Surrogate-model predictions

We ran ML-predicted r²SCAN+rVV10 on Ta$_2$B(211) [I4/mcm] with a Ni$_3$Se$_2$(10$\bar{1}$1) [R32] overlayer and found that its interfacial work of separation is 3.14 J m⁻². We ran ML-predicted r²SCAN+rVV10 on BaMoO$_3$(100) [Pm$\bar{3}$m] with an ErMg(110) [Pm$\bar{3}$m] overlayer and found that its interfacial work of separation is 3.07 J m⁻².